# Values estimated by a neural network for known or invented materials (not calculations)

According to ML-r2SCAN+rVV10 with HSE06 band edges, eulytite-type Bi4Ge3O12(100) with a cubic ZnSe(110) overlayer has a barrier height for holes going from the film to the substrate of 1.69 eV. At the ML-r2SCAN+rVV10 level, Tl4SnTe2Se (space group I4/mcm) shows an estimated VBM–CBM gap of 0.03 eV. At the ML-r²SCAN level, a neutral In-site vacancy in YIn (space group Pm-3m, cubic) (in the indium-rich limit) shows a formation energy E_f of 1.30 eV. According to ML-HSE06 on a learned potential's paths, Zn migration by the vacancy mechanism in ZnScInS3 (space group Pc) (charge: 1, path: the easiest) has an Em of 0.91 eV. At the ML-GGA-PBEsol level, Ti4Fe3Si4 (space group P21/c, monoclinic) shows a K0 of 181 GPa. According to ML-r2SCAN+rVV10 with HSE06 band edges, the Pt3Sn(111)/single-layer Bi2Se3 junction (remark: this method failed a lab check) has an Ec − EF at the interface of -0.54 eV. According to ML-r2SCAN+rVV10, Ti2Ta5Mn (111) (space group Pn-3m, cubic) has an electron work function of 3.89 eV. According to ML-r2SCAN with HSE06 band edges, Au in an interstitial position in Nb2NiRuSn2 (space group I-42d, tetragonal) (under the most favorable growth conditions for the defect) (remark: further charges may be stable) has a formation energy with the Fermi level at midgap of 2.11 eV.